Estimates, from a fitted model

Columns: ML-estimated coefficient of thermal conductivity [W m⁻¹ K⁻¹]; ML-estimated bulk modulus [GPa]; ML-estimated heat of formation [eV/atom]
Sr6Sb2MoP2O19: 1.52, 90, -2.78
cubic HfBeGe [F-43m, cubic]: 27.1, 140, -0.61
KSm(WO4)2: 2.64, 100, -2.71
Bi2Yb2Lu2Ge6O21: 3.01, 120, -2.49
hexagonal LaNb3S6 [P6_322, hexagonal]: 3.47, 90, -1.59
Ta4SiO4: 7.2, 250, -2.09
RbYb0.5Lu0.5F4: 1.90, 50, -3.90
CsPrSe2 [R-3m]: 1.58, 36, -1.99
Zr0.3La0.7CoN: 8.8, 150, -1.10
Li2Y2B2O7: 2.72, 100, -3.19
Ag5SnAs3: 10.9, 70, 0.00
samarium orthoantimonate: 5.2, 160, -2.66
trigonal CaZn2Bi2 [P-3m1, trigonal]: 2.08, 47, -0.41
Ba2BIrO6: 2.22, 100, -2.37
CaLiP: 5.1, 51, -1.19
MgGa6Si3NiO17: 3.79, 170, -2.53
Al2In5Sb6: 3.92, 49, -0.17
P2Au: 2.69, 90, -0.13
Tm0.99Ir0.01VO4: 7.2, 140, -3.18
YbHSe2: 1.87, 49, -1.26
Cu3NbS3.62Se0.38: 3.00, 44, -0.70
Nd6TeO12: 2.14, 150, -3.33
Sc0.17Yb1.83Si2O7: 4.26, 150, -3.49
K2As2Pt: 1.21, 26, -0.57